cubic HfScV4 intermetallic (space group F-43m) by ML-DFT (r2SCAN) → mean interband ε2 from 800 to 2500 nm 42.6